# Properties predicted by machine learning for known or invented materials (not simulated directly)

At the ML-r2SCAN+rVV10 with HSE06 band edges level, the fcc Ag(111)/tetragonal AlGaAs2(100) [zincblende (110)] interface (remark: this method failed a lab check) shows an n-type barrier height of 1.0 eV.